## Mo7SiS16 [No. 8]
ML-r2SCAN results
bulk modulus B: 44 GPa

## La4Sc8Ag3Pd6 [No. 141]
ML-PBEsol results
bulk modulus B: 77 GPa

## VCoRhSn [No. 216]
ML-r2SCAN results
bulk modulus B: 186 GPa

## Nd(OH)3 [Ibca]
ML-r2SCAN results
bulk modulus B: 68 GPa

## Rb2K2RuO4 [No. 12]
ML-r2SCAN+U+rVV10 results
bulk modulus B: 39 GPa

## YPdAs [No. 62]
ML-r2SCAN+rVV10 results
bulk modulus B: 120 GPa

## Sr2ScCr3Si4Ag6Ir6 [No. 139]
ML-r2SCAN results
bulk modulus B: 118 GPa

## Zr4C2SbTe [No. 187]
ML-r2SCAN results
bulk modulus B: 142 GPa

## KNiNp2S4 [No. 63]
ML-r2SCAN+rVV10 results
bulk modulus B: 58 GPa

## InIrTe [P213]
ML-r2SCAN+rVV10 results
bulk modulus B: 125 GPa

## Lu3Zr2As5 [No. 166]
ML-r2SCAN results
bulk modulus B: 102 GPa

## Pt12H26Cl2N2O4Pd [No. 2]
ML-r2SCAN+rVV10 results
bulk modulus B: 46 GPa

## CrNb10MgAsTe15 [No. 6]
ML-r2SCAN results
bulk modulus B: 58 GPa

## Sc7B6C6N [No. 65]
ML-r2SCAN results
bulk modulus B: 184 GPa

## Sr2La5Th5O18H3 [No. 63]
ML-r2SCAN results
bulk modulus B: 120 GPa

## CuFeO3 [P2/m]
ML-r2SCAN+U results
bulk modulus B: 173 GPa

## Li2SiGa [No. 194]
ML-r2SCAN results
bulk modulus B: 51 GPa

## CsSi3As3 [No. 55]
ML-r2SCAN results
bulk modulus B: 24 GPa

## Y3Te2S [C2/m]
ML-r2SCAN+rVV10 results
bulk modulus B: 73 GPa

## Sr3Ni2Sn9Te4O22 [No. 146]
ML-r2SCAN results
bulk modulus B: 53 GPa

## MgHf2Al2 [No. 127]
ML-r2SCAN results
bulk modulus B: 103 GPa

## NiHgAuSnTe4 [I-4]
ML-r2SCAN+rVV10 results
bulk modulus B: 55 GPa

## Ni19FeO20 [No. 2]
ML-r2SCAN+U results
bulk modulus B: 212 GPa

## HoCoIn [Pnma]
ML-r2SCAN results
bulk modulus B: 79 GPa